Estimated by a model fitted to DFT

P63/mmc Ta4AlC3(0001) on R-3 La4Ti3O12(01-12) by ML-estimated r²SCAN+rVV10 (remark: this method failed a lab check: work of separation) -> work of separation (WoS) 1.5 J m⁻²
BaNb4O6(001) [P4/mmm] on top of AgGaS2(101) [I-42d] by ML-estimated r²SCAN+rVV10 (remark: this method failed a lab check: work of separation) -> work of separation (WoS) 0.87 J m⁻²
Bi(0001) [R-3m] on top of Hf(0001) [P63/mmc] by ML-estimated r²SCAN+rVV10 -> work of separation (WoS) 1.53 J m⁻²
Pt(111) [Fm-3m] on top of AuSn(10-10) [P63/mmc] by ML-estimated r²SCAN+rVV10 -> work of separation (WoS) 2.47 J m⁻²